| formula | space group | case | functional | remark | result |
|---|---|---|---|---|---|
| Fe₄Lu | #62 | (210) surface | ML-DFT-r2SCAN | - | r²SCAN adsorption energy of H -0.85 eV |
| orthorhombic NbB(001)/rhombohedral NiTiO₃(101̄1) stack | - | - | ML-r²SCAN+rVV10 | this method failed a lab check | work of separation W_sep 2.53 J m-2 |